Calculated results with some random noise added

Crystal, Space group, System, Functional, Result
4H-SiC, -, C-site F adjacent to Si-site vanadium, approximate HSE06, binding energy (positive if they attract) (F_C(+1) + vanadium_Si(-1) → F_C–vanadium_Si(0)) 1.49 eV
HfO2, Pca21, single Ti atom replacing Hf paired with the H interstitial at nearest-neighbour distance, approximate HSE06, complex binding energy for total charge +2 0.3 eV